Neural-network predictions (not simulated directly).

[ML-r2SCAN meta-GGA] cubic B1 Nb2 V1 (Fm-3m): R at the reflectance dip = 50.8 %
[ML-r2SCAN meta-GGA] NiB2C2 (I4/mmm): R at the reflectance dip = 34.8 %
[ML-r2SCAN meta-GGA] tetragonal Bi1 Cu2 Sc2 (P4/mbm): R at the reflectance dip = 49.9 %
[ML-r2SCAN meta-GGA] orthorhombic Zn1 Zr1 (Immm): R at the reflectance dip = 49.5 %